Estimates from a network trained on simulations for known or invented materials (not first-principles results)

* Ti3Te2 (space group I4/mmm), (001) surface: ML-LDA work function 4.33 eV
* amorphous Ti62Te38 oxide: ML-r²SCAN with HSE06's shift (remark: a learned potential made the glass; this method failed a lab check) predicted Tauc gap 3.65 eV
* BeGaAsTe (space group R3m, rhombohedral): ML-r²SCAN+rVV10 static dielectric constant 10.9
* Y2TiMoO8 (space group I-4): ML-HSE06 predicted band-gap energy 4.01 eV
* Bi<sub>3</sub>Nb<sub>2</sub>SbO<sub>12</sub> (space group I4/m, tetragonal): ML-r²SCAN+rVV10 conduction-band effective mass 1.15 m0
* Zn<sub>2</sub>MoSiN<sub>4</sub> (space group Cm, monoclinic): ML-r2SCAN high-frequency dielectric constant ε<sub>∞</sub> (r2SCAN) 9.0
* cubic BaO(100)/orthorhombic Rb<sub>2</sub>Se<sub>3</sub>(010): ML-r²SCAN+rVV10 (remark: this method failed a lab check) work of separation W<sub>sep</sub> 0.42 J/m²
* ruthenium diselenide (space group Pnnm, orthorhombic), H<sub>i</sub> defect: an ML model of the study of a defect (r²SCAN, against HSE06's band edges) (remark: further charges may be stable) defect formation energy at mid-gap under the most favorable growth conditions 1.73 eV
* Hf3MnH8C3S2O4 (space group C2/c): ML-r²SCAN+rVV10 predicted band-gap energy 2.09 eV
* CeY<sub>5</sub>TaN<sub>8</sub> (space group Immm, orthorhombic): ML-r2SCAN elastic shear modulus 116 GPa
* Hf<sub>4</sub>AlC<sub>3</sub> (space group P-6, hexagonal): ML-r2SCAN elastic shear modulus 141 GPa
* a-Se<sub>76</sub>Ga<sub>14</sub>As<sub>10</sub>: ML-r²SCAN+D3 (remark: a learned potential made the glass) predicted electronic band gap ignoring tail states 1.38 eV
* Bi<sub>2</sub>P<sub>4</sub>O<sub>13</sub> (space group C2/c, monoclinic), N<sub>O</sub> defect: ML-HSE06 (remark: further charges may be stable) charge-state transition level (+1/0) referenced to the VBM 0.68 eV
* Cs<sub>2</sub>Te<sub>3</sub> (space group Cmc2<sub>1</sub>, orthorhombic), Br<sub>Te</sub> defect: ML-r²SCAN+rVV10 with HSE06 band edges (remark: further charges may be stable) charge-state transition level (0/−1) referenced to the VBM 0.93 eV
* LuSbO3 (space group P63cm): ML-G0W0 with spin-orbit coupling predicted band-gap energy 4.15 eV
* Ti<sub>2</sub>N/N-terminated diamond(111): ML-r²SCAN with HSE06 band edges (remark: this method failed a lab check) electron barrier height 2.07 eV